Compound & Space group & Method & Estimated band-gap energy [eV] \\
\hline
Ni2Te2Se & P-1 & ML-HSE06 & 0.00 \\
Cs9AsS3 & P2/m & ML-HSE06 & 1.02 \\
K4Al2Cd5GeO12 & P1 & ML-HSE06 & 3.02 \\
La5Na3N6 & R3m & ML-HSE06 & 1.63 \\
Mo3Lu2Br2O11 & Pna21 & ML-GW (G0W0@r²SCAN) & 4.49 \\
TcTl6Ca2S4Br10 & C2/m & ML-HSE06 & 1.87 \\
Ni4CaS5 & P3m1 & ML-HSE06 & 1.09 \\
Al2ZnNaN3 & Pnc2 & ML-HSE06 & 3.12 \\
Cu3BaSe3 & Pm-3n & ML-HSE06 & 0.00 \\
PaAl3Sr2N6 & C2/m & ML-HSE06 & 3.11 \\
VNiO & P4/m & ML-HSE06 & 0.00 \\
Ni2HgPb2F14 & R-3 & ML-HSE06 & 2.97 \\
C12F16N3O2 & C2/c & ML-HSE06 & 2.85 \\
La5Sb4P & C2/m & ML-HSE06 & 0.00 \\
UMn2CdO6 & P1 & ML-HSE06 & 2.27 \\
Ru2BiCrO6 & Pnma & ML-HSE06 & 1.15 \\
Sn3Ti4SiO16 & P-42m & ML-HSE06 & 3.63 \\
GaZnSN & P3m1 & ML-G0W0 with spin-orbit coupling & 2.95 \\
As2Te & P-3m1 & ML-HSE06 & 0.00 \\
TcTi5O2 & P1 & ML-HSE06 & 0.00 \\
Y4ZnPSe2 & P2/m & ML-HSE06 & 0.00 \\
Ta2VO15Sb3 & P-1 & ML-HSE06 & 3.67 \\
ReTeSCl4 & I-4 & ML-HSE06 & 3.01 \\
SrAs2TeS8 & R-3 & ML-HSE06 & 1.62 \\
Fe18Ca7GeO36 & P-1 & ML-HSE06 & 3.02 \\
Ta3Mg2CaB3O15 & C2 & ML-HSE06 & 5.30 \\
HgAg2GeTe2S2 & Fmm2 & ML-HSE06 & 0.40 \\
Hg2Sn3TeSe6 & P4/mmm & ML-HSE06 & 0.00 \\
GeSiHI & P2/m & ML-HSE06 & 1.55 \\
FeMnLu2O6 & P21/c & ML-DD-r²SCANH with spin-orbit coupling & 2.27 \\
ZnCa2N2 & I4/mmm & ML-DD-r²SCANH with spin-orbit coupling & 1.99 \\
TlAgZrTe3 & P21/m & ML-HSE06 & 0.57 \\